crystal, symmetry, system, functional, remark, result
(010) CuFeSe₃Zn surface, "Cm, monoclinic", from the bulk band edges, ML-r2SCAN, -, ionization potential 5.40 eV
non-crystalline Zr₃₁.₁Sc₂.₇O₆₆.₂, -, -, ML-r2SCAN+rVV10, a learned potential made the glass, density 5.42 g/cm³
(001) Er₃MnZr₃ surface, "C2/m, monoclinic", -, ML-r2SCAN, -, surface energy 1.30 J/m²
As₃Cd₃La, "Pnma, orthorhombic", -, ML-r2SCAN, -, electronic permittivity 14.8
Al₂As₄GeZn, "I4̄2m, tetragonal", -, ML-r2SCAN+rVV10, without LO-TO splitting, top optical phonon 367 cm⁻¹
Sr2Mn2Ta2N, C2/m, -, ML-r2SCAN, -, plasma frequency 2.14 eV
(101̄7) Cu₂FeNi surface, "R3m, rhombohedral", -, ML-r2SCAN, -, work function 4.71 eV
In3AsS6, C2/c, -, ML-r2SCAN+rVV10, -, energy of formation -0.56 eV per atom